ML estimates for known or invented materials:

amorphous Nb57Zr35Si8 oxide / ML-r²SCAN with HSE06's shift (remark: a learned potential made the glass; this method failed a lab check) / predicted Tauc gap 4.31 eV
amorphous Ta90Y10 oxide / ML-r²SCAN with HSE06's shift (remark: a learned potential made the glass; this method failed a lab check) / predicted Tauc gap 4.69 eV